Estimates for ideal, clean interfaces

According to ML-r2SCAN+rVV10, a La(111)/α-cristobalite-type SiO₂(001) stack (remark: this method failed a lab check: a work of adhesion's change between two substrates) has an interface separation energy of 2.95 J/m^2.

At the ML-r2SCAN+rVV10 level, InI(010) [Cmcm] grown on BaSnF₆(011̄2) [R3̄] shows a work of separation per unit area of 0.28 J/m^2.

According to ML-r2SCAN+rVV10, P63/mmc BaAgSb(10-10) on Fm-3m Na2Te(110) has a work of separation per unit area of 0.46 J/m^2.

According to ML-r2SCAN+rVV10, ThTe(110) [Pm3̄m] grown on Ru₂Si(010) [Pnma] has a work of separation per unit area of 2.88 J/m^2.

At the ML-r2SCAN+rVV10 level, ThRh₃(100) [Pm3̄m] grown on Cu₂CdSiSe₄(010) [Pmn2₁] (remark: this method failed a lab check: work of separation) shows a work of separation per unit area of 2.33 J/m^2.

According to ML-r2SCAN+rVV10, Fm-3m Au(110) on R-3m Ca2PI(0001) (remark: this method failed a lab check: work of separation) has a work of separation per unit area of 0.4 J/m^2.

According to ML-r2SCAN+rVV10, Pmmn CuTe(001) on P4/mbm KAlF4(001) (remark: this method failed a lab check: work of separation) has a work of separation per unit area of 0.08 J/m^2.

According to ML-r2SCAN+rVV10, Y₃Ge₅(010) [Fdd2] grown on Co₂B(110) [I4/mcm] has a work of separation per unit area of 3.69 J/m^2.

According to ML-r2SCAN+rVV10, a CuAu(101)/NiGe(111) stack (remark: this method has passed no lab check, and failed one on pairs that react) has an interface separation energy of 2.33 J/m^2.

According to ML-r2SCAN+rVV10, Ag₂ZnSiS₄(010) [Pc] grown on Ag₃AsS₄(010) [Pmn2₁] has a work of separation per unit area of 0.71 J/m^2.

At the ML-r2SCAN+rVV10 level, WC(101̄0) [P6̄m2] grown on Si(100) [Fd3̄m] (remark: this method failed a lab check: work of separation) shows a work of separation per unit area of 3.32 J/m^2.

At the ML-r2SCAN+rVV10 level, Pmmn Cu3Ge(001) on P63mc ZnO(11-20) (remark: this method failed a lab check: work of separation) shows a work of separation per unit area of 1.17 J/m^2.

According to ML-r2SCAN+rVV10, Ta₂N(101̄0) [P3̄1m] grown on PrHg(111) [Pm3̄m] has a work of separation per unit area of 2.74 J/m^2.

According to ML-r2SCAN+rVV10, CuI(110) [F4̄3m] grown on BaCu₂O₂(001) [I4₁/amd] has a work of separation per unit area of 0.59 J/m^2.

According to ML-r2SCAN+rVV10, Zr₃Al₃C₅(0001) [P6₃/mmc] grown on PdCoO₂(011̄5) [R3̄m] has a work of separation per unit area of 3.57 J/m^2.

At the ML-r2SCAN+rVV10 level, P63/mmc Re(0001) on P-3m1 BaMg2P2(0001) (remark: this method failed a lab check: work of separation) shows a work of separation per unit area of 2.26 J/m^2.